crystal; functional; remark; result
In0.1875Ga0.8125As0.25Sb0.75/GaAs on InAs(001); ML-HSE06 + spin-orbit coupling; this method failed a lab check; ΔE_c (GaAs relative to In0.1875Ga0.8125As0.25Sb0.75) -0.35 eV
Al0.25Ga0.75As0.0625Sb0.9375/In0.75Al0.25As grown on AlSb(001); ML-HSE06 + spin-orbit coupling; this method failed a lab check; ΔE_c (In0.75Al0.25As relative to Al0.25Ga0.75As0.0625Sb0.9375) -0.68 eV
Zn0.4375Cd0.5625Se/Zn0.5Mg0.5Te on In0.1875Al0.8125As(001); ML-HSE06 + spin-orbit coupling; this method failed a lab check; ΔE_c (Zn0.5Mg0.5Te relative to Zn0.4375Cd0.5625Se) 1.07 eV
In0.5Al0.5As0.5625P0.4375/AlAs0.4375Sb0.5625 grown on InAs(001); ML-HSE06 + spin-orbit coupling; this method failed a lab check; ΔE_c (AlAs0.4375Sb0.5625 relative to In0.5Al0.5As0.5625P0.4375) 0.32 eV
Zn0.5625Cd0.4375Se/Zn0.1875Hg0.8125Se grown on Zn0.125Cd0.875Se(001); ML-HSE06 + spin-orbit coupling; this method failed a lab check; ΔE_c (Zn0.1875Hg0.8125Se relative to Zn0.5625Cd0.4375Se) -1.08 eV
In0.6875Al0.25Ga0.0625P/AlP0.875Sb0.125 grown on InAs0.625P0.375(001); ML-HSE06 + spin-orbit coupling; this method failed a lab check; ΔE_c (AlP0.875Sb0.125 relative to In0.6875Al0.25Ga0.0625P) -0.25 eV
In0.875Ga0.125As0.4375P0.5625/Hg0.1875Cd0.8125S on Si0.375Ge0.625(001); ML-HSE06 + spin-orbit coupling; this method failed a lab check; ΔE_c (Hg0.1875Cd0.8125S relative to In0.875Ga0.125As0.4375P0.5625) -0.40 eV
In0.5Ga0.5Sb/In0.6875Al0.3125As0.5Sb0.5 grown on InSb(001); ML-HSE06 + spin-orbit coupling; this method failed a lab check; ΔE_c (In0.6875Al0.3125As0.5Sb0.5 relative to In0.5Ga0.5Sb) -0.02 eV
Hg0.3125Zn0.6875S0.1875Se0.8125/In0.125Al0.125Ga0.75As0.8125P0.1875 grown on GaSb(001); ML-HSE06 + spin-orbit coupling; this method failed a lab check; ΔE_c (In0.125Al0.125Ga0.75As0.8125P0.1875 relative to Hg0.3125Zn0.6875S0.1875Se0.8125) 0.17 eV
Al0.25Ga0.75As0.75P0.25/Cd0.375Mg0.625S grown on GaAs(001); ML-HSE06 + spin-orbit coupling; this method failed a lab check; ΔE_c (Cd0.375Mg0.625S relative to Al0.25Ga0.75As0.75P0.25) -0.35 eV
In0.5Ga0.5Sb/In0.3125Ga0.6875P0.125Sb0.875 grown on GaSb(001); ML-HSE06 + spin-orbit coupling; this method failed a lab check; ΔE_c (In0.3125Ga0.6875P0.125Sb0.875 relative to In0.5Ga0.5Sb) -0.09 eV
AlAs0.625Sb0.375/In0.5Al0.5As0.9375Sb0.0625 on In0.3125Al0.6875As0.875Sb0.125(001); ML-HSE06 + spin-orbit coupling; this method failed a lab check; ΔE_c (In0.5Al0.5As0.9375Sb0.0625 relative to AlAs0.625Sb0.375) -0.33 eV
CdS/CdSe grown on AlP0.1875Sb0.8125(110); ML-HSE06 + spin-orbit coupling; this method failed a lab check; ΔE_c (CdSe relative to CdS) -0.02 eV
InAs0.9375Sb0.0625/In0.1875Ga0.8125Sb grown on In0.75Al0.25As(001); ML-HSE06 + spin-orbit coupling; this method failed a lab check; ΔE_c (In0.1875Ga0.8125Sb relative to InAs0.9375Sb0.0625) 0.91 eV
Hg0.3125Cd0.6875Se/ZnTe on GaSb(001); ML-HSE06 + spin-orbit coupling; this method failed a lab check; ΔE_c (ZnTe relative to Hg0.3125Cd0.6875Se) 1.67 eV
GaAs0.125Sb0.875/ZnSe grown on InP(001); ML-HSE06 + spin-orbit coupling; this method failed a lab check; ΔE_c (ZnSe relative to GaAs0.125Sb0.875) -0.23 eV
In0.3125Ga0.6875P/In0.0625Al0.1875Ga0.75As grown on GaAs(110); ML-HSE06 + spin-orbit coupling; this method failed a lab check; ΔE_c (In0.0625Al0.1875Ga0.75As relative to In0.3125Ga0.6875P) -0.11 eV
Al0.9375Ga0.0625As/AlAs0.5625P0.4375 grown on Al0.3125Ga0.6875As(001); ML-HSE06 + spin-orbit coupling; this method failed a lab check; ΔE_c (AlAs0.5625P0.4375 relative to Al0.9375Ga0.0625As) -0.25 eV
GaAs/In0.3125Al0.6875As0.625P0.375 grown on InP(110); ML-HSE06 + spin-orbit coupling; this method failed a lab check; ΔE_c (In0.3125Al0.6875As0.625P0.375 relative to GaAs) 0.68 eV
Al0.875Ga0.125As/In0.3125Al0.6875P on GaAs(001); ML-HSE06 + spin-orbit coupling; this method failed a lab check; ΔE_c (In0.3125Al0.6875P relative to Al0.875Ga0.125As) -0.21 eV
Al0.75Ga0.25Sb/In0.5Al0.4375Ga0.0625As grown on GaAs(001); ML-HSE06 + spin-orbit coupling; this method failed a lab check; ΔE_c (In0.5Al0.4375Ga0.0625As relative to Al0.75Ga0.25Sb) 0.02 eV
Si0.78125Ge0.21875/Ge grown on Si(001); ML-HSE06 + spin-orbit coupling; this method failed a lab check; ΔE_c (Ge relative to Si0.78125Ge0.21875) 0.33 eV
ZnTe/AlAs0.5625Sb0.4375 on InAs(001); ML-HSE06 + spin-orbit coupling; this method failed a lab check; ΔE_c (AlAs0.5625Sb0.4375 relative to ZnTe) -0.47 eV
Al0.8125Ga0.1875P/Al0.75Ga0.25P on AlAs(001); ML-HSE06 + spin-orbit coupling; this method failed a lab check; ΔE_c (Al0.75Ga0.25P relative to Al0.8125Ga0.1875P) 0.03 eV
Zn0.4375Cd0.5625Se/Hg0.5Zn0.5S0.5Se0.5 grown on Zn0.375Cd0.625Se(001); ML-HSE06 + spin-orbit coupling; this method failed a lab check; ΔE_c (Hg0.5Zn0.5S0.5Se0.5 relative to Zn0.4375Cd0.5625Se) -0.50 eV
InAs0.9375P0.0625/AlAs grown on In0.875Ga0.125P(110); ML-HSE06 + spin-orbit coupling; this method failed a lab check; ΔE_c (AlAs relative to InAs0.9375P0.0625) 0.80 eV
Cd0.5Mg0.5S0.6875Te0.3125/In0.5Ga0.5As0.875Sb0.125 grown on GaAs0.3125Sb0.6875(110); ML-HSE06 + spin-orbit coupling; this method failed a lab check; ΔE_c (In0.5Ga0.5As0.875Sb0.125 relative to Cd0.5Mg0.5S0.6875Te0.3125) -0.63 eV
Al0.4375Ga0.5625As/Al0.625Ga0.375As grown on InP(001); ML-HSE06 + spin-orbit coupling; this method failed a lab check; ΔE_c (Al0.625Ga0.375As relative to Al0.4375Ga0.5625As) 0.08 eV
In0.1875Al0.5625Ga0.25Sb/In0.6875Al0.3125P0.5Sb0.5 grown on GaSb(001); ML-HSE06 + spin-orbit coupling; this method failed a lab check; ΔE_c (In0.6875Al0.3125P0.5Sb0.5 relative to In0.1875Al0.5625Ga0.25Sb) -0.50 eV
In0.375Ga0.625As/In0.75Al0.25As0.25P0.75 grown on Si0.5Ge0.5(001); ML-HSE06 + spin-orbit coupling; this method failed a lab check; ΔE_c (In0.75Al0.25As0.25P0.75 relative to In0.375Ga0.625As) 0.38 eV
Al0.375Ga0.625As0.375Sb0.625/In0.5625Al0.125Ga0.3125As grown on GaSb(001); ML-HSE06 + spin-orbit coupling; this method failed a lab check; ΔE_c (In0.5625Al0.125Ga0.3125As relative to Al0.375Ga0.625As0.375Sb0.625) -0.70 eV
Zn0.0625Cd0.9375Te/HgTe grown on CdTe(001); ML-HSE06 + spin-orbit coupling; this method failed a lab check; ΔE_c (HgTe relative to Zn0.0625Cd0.9375Te) -0.95 eV